Estimates, from a fitted model

For each compound: ML-estimated longitudinal speed of sound [km/s]; ML-estimated θ_D [kelvin]; ML-estimated shear modulus [gigapascals]; ML-estimated volume per atom [Å³]
CoGe2 = 5.3, 397, 68, 14.39
BFe5O9 = 7.6, 565, 68, 9.97
monoclinic Ca5Co4Si14 [P2_1/c] = 7.0, 500, 61, 16.66
Na0.99Ca0.01Al0.968Mg0.032Si2O6 = 9, 768, 80, 10.06
tetragonal LuNO4 [I4_1/amd] = 5.0, 351, 36, 11.74
CuGa0.92Sn0.08S2 = 5.4, 343, 35, 18.99
PrY3ZnSi4 = 5.8, 400, 61, 21.6
CuNa2O2Rb = 4.1, 272, 16, 17.89